# A fitted model's guesses

Task: estimate the ML-r2SCAN with HSE06 band edges result for substitutional silicon on the aluminum site (Si_Al) in Al5As3S3 (space group Pmm2, #25) (growth conditions giving the lowest defect formation energy) (remark: further charges may be stable).
Answer: formation energy with Fermi level at valence band top (charge 0) 1.51 eV

Task: estimate the ML-r2SCAN with HSE06 band edges result for Pm on Y's site in SrY2O4 (space group Fd-3m) (in the growth that favours it most) (remark: further charges may be stable).
Answer: formation energy with Fermi level at valence band top (charge 0) 0.09 eV

Task: estimate the ML-r2SCAN+rVV10 with HSE06 band edges result for a magnesium-on-mercury antisite (Mg_Hg) in MgHg4SeS4 (space group Fmm2, #42) (growth conditions giving the lowest defect formation energy) (remark: further charges may be stable).
Answer: formation energy with Fermi level at valence band top (charge 0) 0.00 eV

Task: estimate the ML-r2SCAN+rVV10 with HSE06 band edges result for substitutional nitrogen on the selenium site (N_Se) in Na2Se (space group Fm-3m, #225) (growth conditions giving the lowest defect formation energy) (remark: further charges may be stable).
Answer: formation energy with Fermi level at valence band top (charge 0) 2.54 eV

Task: estimate the ML-r2SCAN with HSE06 band edges result for substitutional technetium on the nitrogen site (Tc_N) in ZnInGaON2 (space group Cc, #9) (growth conditions giving the lowest defect formation energy) (remark: further charges may be stable).
Answer: formation energy with Fermi level at valence band top (charge 0) 4.12 eV

Task: estimate the ML-r2SCAN with HSE06 band edges result for substitutional oxygen on the phosphorus site (O_P) in TeGePS (space group R3m, #160) (growth conditions giving the lowest defect formation energy) (remark: further charges may be stable).
Answer: formation energy with Fermi level at valence band top (charge 0) 2.04 eV

Task: estimate the ML-r2SCAN with HSE06 band edges result for a tin-on-tellurium antisite (Sn_Te) in Al5SnAs3Te (space group P-31m, #162) (growth conditions giving the lowest defect formation energy) (remark: further charges may be stable).
Answer: formation energy with Fermi level at valence band top (charge 0) 1.15 eV

Q: What does ML-r2SCAN with HSE06 band edges give for a fluorine vacancy defect (Vac_F) in Y7In3Ga8F48 (space group R-3, #148) (growth conditions giving the lowest defect formation energy) (remark: further charges may be stable)?
A: The formation energy with Fermi level at valence band top (charge 0) is 2.09 eV.

Task: estimate the ML-r2SCAN with HSE06 band edges result for substitutional carbon on the oxygen site (C_O) in TeO2 (space group P2_12_12_1, #19) (growth conditions giving the lowest defect formation energy) (remark: further charges may be stable).
Answer: formation energy with Fermi level at valence band top (charge 0) 5.11 eV

Q: What does ML-r2SCAN with HSE06 band edges give for a sulfur vacancy defect (Vac_S) in Be4Te3S (space group P-4m2, #115) (growth conditions giving the lowest defect formation energy) (remark: further charges may be stable)?
A: The formation energy with Fermi level at valence band top (charge 0) is 2.99 eV.

Q: What does ML-r2SCAN with HSE06 band edges give for N on O's site in Y3InO6 (space group R-3) (in the growth that favours it most) (remark: further charges may be stable)?
A: The formation energy with Fermi level at valence band top (charge 0) is 3.44 eV.

Task: estimate the ML-r2SCAN with HSE06 band edges result for an oxygen self-interstitial (O_i) in Ac3In5WO15 (space group P1, #1) (growth conditions giving the lowest defect formation energy) (remark: further charges may be stable).
Answer: formation energy with Fermi level at valence band top (charge 0) 2.06 eV

Task: estimate the ML-r2SCAN+rVV10 with HSE06 band edges result for S vacancy in K2SiS4 (space group P-1) (in the growth that favours it most) (remark: further charges may be stable).
Answer: formation energy with Fermi level at valence band top (charge 0) 0.42 eV

Task: estimate the ML-r2SCAN+rVV10 with HSE06 band edges result for substitutional fluorine on the sulfur site (F_S) in Cd5TeS4 (space group I-4m2, #119) (growth conditions giving the lowest defect formation energy) (remark: further charges may be stable).
Answer: formation energy with Fermi level at valence band top (charge 0) 1.48 eV

Task: estimate the ML-r2SCAN with HSE06 band edges result for substitutional silver on the copper site (Ag_Cu) in wurtzite-stannite Cu2HgSiS4 (growth conditions giving the lowest defect formation energy) (remark: further charges may be stable).
Answer: formation energy with Fermi level at valence band top (charge 0) 0.19 eV

Q: What does ML-r2SCAN+rVV10 with HSE06 band edges give for Be vacancy in Cd3BeSe4 (space group P-43m) (in the growth that favours it most) (remark: further charges may be stable)?
A: The formation energy with Fermi level at valence band top (charge 0) is 2.01 eV.